Surrogate-model predictions

At the estimated r2SCAN+rVV10 level, Si-ended W$_5$Si$_3$ (110) with a Ru (0001) overlayer (remark: this method has passed no lab check, and failed one on pairs that react) shows an ideal work of separation of 4.44 J/m².
According to estimated r2SCAN+rVV10, LaAlO$_3$ (10−10) with a Ca (001) overlayer (remark: this method failed a lab check: a work of adhesion's change between two substrates) has an ideal work of separation of 1.13 J/m².
According to estimated r2SCAN+rVV10, Al$_2$SiO$_5$ (101) with a Pd (001) overlayer (remark: this method failed a lab check: a work of adhesion's change between two substrates) has an ideal work of separation of 1.03 J/m².
According to estimated r2SCAN+rVV10, Pm-3m LaPd3(100) on Cmcm HfSi2(010) has an ideal work of separation of 4.08 J/m².